Machine-learning estimates for possibly hypothetical materials (not calculations).

Calculations on Pnnm FeSe2(010) on Fm-3m MgSe(100) with ML-r2SCAN+rVV10 (remark: this method failed a lab check) yield an ideal work of separation (W_sep) of 0.52 J/m2. Calculations on a RuAs2(001) (Pnnm)/Si(110) (Fd-3m) stack with ML-r2SCAN+rVV10 (remark: this method failed a lab check) yield an ideal work of separation (W_sep) of 2.59 J/m2. Calculations on amorphous Au68N32 with ML-r2SCAN meta-GGA (remark: a learned potential made the glass) yield an energy of formation of 0.21 eV atom⁻¹. Calculations on the Au3Sc9SrN5 (11-20) surface (P-6m2) with ML-r2SCAN meta-GGA yield a specific surface energy of 1.25 J/m2. Calculations on SrPd5(10-10) (P6/mmm)/RuSb2(101) (Pnnm) with ML-r2SCAN+rVV10 with HSE06 band edges (remark: this method failed a lab check) yield an electron barrier height of 0.32 eV. With ML-r2SCAN+D3, we obtain for amorphous Ge61S27Se12 (remark: a learned potential made the glass) a ΔEf of -0.07 eV atom⁻¹. Calculations on Sr4GeTe3C3S9 (P1) with ML-HSE06 hybrid DFT yield an ion-clamped dielectric constant of 5.38. Calculations on Nb2ZrON4 (P3m1) with ML-r2SCAN meta-GGA yield a shear modulus μ of 76 GPa. Calculations on Ga2Ba3Si2 (Immm) with ML-r2SCAN meta-GGA (remark: without LO-TO splitting) yield an ω_max(Γ) of 310 1/cm. Calculations on the GdVO4(100) (I41/amd)/CuGaS2(110) (I-42d) interface with ML-r2SCAN+rVV10 with HSE06 band edges (remark: 4f levels left out) yield a VBM of GdVO4 relative to CuGaS2 of -3.22 eV. Calculations on the Ga0.5625In0.4375As/GaSb0.75P0.25 interface, (110) orientation, at the in-plane lattice constant of InP with ML-HSE06 with spin–orbit coupling (remark: this method failed a lab check) yield a CBM of GaP0.25Sb0.75 relative to In0.4375Ga0.5625As of 0.73 eV. With ML-r2SCAN on a learned potential's paths, we obtain for V_Au migration in ZnAu8Pd2 (C2/m) (path: the easiest) a barrier height for migration of 0.62 eV.